Task: estimate the ML-r²SCAN+rVV10 with HSE06 band edges result for a cubic cesium chloride (110)/zinc-blende aluminum antimonide (110) junction.
Answer: ΔEc (CsCl relative to AlSb) 1.48 eV

Q: What does ML-r²SCAN+rVV10 with HSE06 band edges give for a monoclinic tantalum oxynitride (11-1)/monoclinic zirconia (11-1) junction?
A: The ΔEc (TaON relative to ZrO2) is -1.03 eV.